Task: estimate the ML-r2SCAN+U result for Mg₃Mn₄Si₃SeN₆O₆ (P1̄, No. 2).
Answer: hole density of states mass 5.9 m_e

Task: estimate the ML-PBEsol+U result for YbOF (P4/nmm, No. 129).
Answer: highest polar longitudinal frequency 610 cm-1